Estimated by a model fitted to DFT

Titanium incorporated on the hafnium sublattice next to vanadium at an interstitial site in baddeleyite-type hafnium oxide was studied in ML-HSE (remark: shallow levels aren't counted), where its (2+/+) CTL below the CBM equals 2.74 eV. Within estimated HSE06, I on Si's site next to Zn on Si's site in 4H-SiC (remark: shallow levels aren't counted) is found to have a depth of the +1/0 level below the CBM of 1.31 eV.